Surrogate-model predictions

GdSb(100) [Fm-3m] with a Ti2GaN(0001) [P63/mmc] overlayer by ML-r2SCAN+rVV10 -> separation work 2.81 J/m^2
P63/mmc V2AlC(10-10) on Pm-3m Sr3BiN(110) by ML-r2SCAN+rVV10 (remark: this method failed a lab check: work of separation) -> separation work 1.02 J/m^2
Pm-3m YAg(110) on Pm-3m LaPd3(110) by ML-r2SCAN+rVV10 -> separation work 3.25 J/m^2
Ta2B(211) [I4/mcm] with a NiAl(110) [Pm-3m] overlayer by ML-r2SCAN+rVV10 -> separation work 4.21 J/m^2
GaSb(111)A [F-43m] with a Mg(0001) [P63/mmc] overlayer by ML-r2SCAN+rVV10 (remark: this method failed a lab check: work of separation) -> separation work 0.95 J/m^2
LuMg(100) [Pm-3m] with a LiGa(111) [Fd-3m] overlayer by ML-r2SCAN+rVV10 -> separation work 1.89 J/m^2
InSb(100) [F-43m] with a Ni3S2(10-11) [R32] overlayer by ML-r2SCAN+rVV10 (remark: this method failed a lab check: work of separation) -> separation work 0.81 J/m^2
Pnma PdGe(011) on Fd-3m Ge(111) by ML-r2SCAN+rVV10 (remark: this method failed a lab check: work of separation) -> separation work 1.83 J/m^2
P42/mnm V8N(100) on Pnma GaO2H(100) by ML-r2SCAN+rVV10 (remark: this method failed a lab check: work of separation) -> separation work 3.38 J/m^2
I4/mcm Cr5B3(101) on Pm-3m TiRu(110) by ML-r2SCAN+rVV10 -> separation work 5.07 J/m^2
Sn(100)/TaB(111) by ML-r2SCAN+rVV10 (remark: this method has passed no lab check, and failed one on pairs that react) -> ideal work of separation (W_sep) 2.31 J/m^2
ZnSe(110) [F-43m] with an YMg(100) [Pm-3m] overlayer by ML-r2SCAN+rVV10 (remark: this method failed a lab check: work of separation) -> separation work 2.03 J/m^2
Fm-3m YSb(100) on P63/mmc BN(0001) by ML-r2SCAN+rVV10 (remark: this method failed a lab check: work of separation) -> separation work 0.3 J/m^2
Ta(110) [Im-3m] with a MgPd(110) [Pm-3m] overlayer by ML-r2SCAN+rVV10 -> separation work 3.26 J/m^2
I41/amd Mo2N(101) on P-6m2 WC(11-20) by ML-r2SCAN+rVV10 -> separation work 5.46 J/m^2
BaMg2As2(0001) [P-3m1] with a CaF2(111) [Fm-3m] overlayer by ML-r2SCAN+rVV10 -> separation work 0.54 J/m^2